Estimates, from a fitted model

Columns: ML-estimated band gap E_g [electronvolts]; ML-estimated characteristic Debye temperature [K]; ML-estimated enthalpy of formation [eV/at.]; ML-estimated volume modulus [GPa]; ML-estimated volume per atom [Å³]
Zn$_{2}$GeS$_{4}$ (Pnma, No. 62) | 2.92 316 -0.78 53 21.2
Cs$_{0.4}$Na$_{0.6}$I | 5.41 128 -1.6 13.0 41.5
La1.15Bi0.85S3 | 1.12 251 -1.5 60 24.5
Sn$_{9}$Ag$_{3}$Ga$_{3}$Be$_{2}$Se$_{26}$ | 1.47 189 -0.51 34.2 26.5
Ba$_{2}$SnTe$_{3.36}$Se$_{0.64}$ | 0.98 147 -1.3 23.8 37.3
Rb2SiP2 | 1.95 199 -0.60 22.0 29.6
Sc$_{2}$SnO$_{5}$ | 4.82 550 -3.2 170 12.90
In$_{1.99}$Ag$_{0.01}$Se$_{2.99}$ | 1.68 179 -0.61 31.3 28.3
CdGeAs | 0.50 225 -0.08 60 23.1
tellurium(II) chloride | 2.32 148 -0.51 14.9 29.7
HfSeO | 2.48 312 -2.7 129 16.52
La$_{1.8}$Bi$_{0.2}$W$_{2}$O$_{9}$ | 3.82 322 -2.8 104 13.58
KNbN2 | 2.34 351 -0.9 68 17.96
HgS$_{0.8}$Te$_{0.2}$ | 0.61 151 -0.21 56 26.6
MgS$_{0.7}$Se$_{0.3}$ | 4.78 464 -1.7 70 18.60
Ga$_{0.5}$Al$_{0.5}$Sb (F$\bar{4}$3m, No. 216) | 1.18 281 -0.24 57 28.7
Na2SnBr6 (Fm-3m) | 2.87 138 -1.3 13.6 31.5
Ba2Ga0.05SmIn0.95Se5 | 2.23 206 -1.8 43.5 29.8
Ba2YAlTe5 | 1.46 179 -1.5 32.3 35.0
Ag$_{3}$As$_{0.9}$P$_{0.1}$Se$_{3}$ | 1.90 123 -0.13 26.9 23.2
RbEuTe$_{1.97}$S$_{0.03}$O$_{8}$ | 2.81 301 -1.9 71 15.05
Zr$_{2}$S$_{5}$ | 2.04 295 -1.7 45.1 21.5
Gd$_{2}$BSbS$_{7}$ | 2.22 246 -1.3 46.0 21.8
ZnBi$_{1.85}$Sb$_{0.15}$O$_{6}$ (P4$_{2}$/mnm, No. 136) | 1.70 374 -1.1 151 12.63
Hg$_{2}$Zn$_{2}$MgTe$_{5}$ | 1.15 170 -0.48 42.1 30.9
iodine(III) fluoride | 3.13 174 -1.3 13.5 17.30
GeSe$_{4}$Ti | 0.81 226 -0.77 33.9 22.9
CrV$_{2}$Cl$_{2}$O$_{11}$ | 2.25 294 -1.3 26.1 14.97
Sb2As2P2O15 | 4.19 452 -1.8 70 12.93
ErSBO$_{2}$ | 4.04 294 -2.8 70 16.44
In$_{2}$Na$_{2}$SiO$_{6}$ | 4.01 420 -2.3 92 13.14
Ba5Ga1.96In0.04Se8 | 2.43 195 -1.8 36.1 30.3